{"compound": "In0.5625Al0.0625Ga0.375P–Al0.3125Ga0.6875P heterointerface (substrate: Si(001))", "method": "ML-HSE06+SOC", "predicted E_g(first layer) [eV]": 1.6}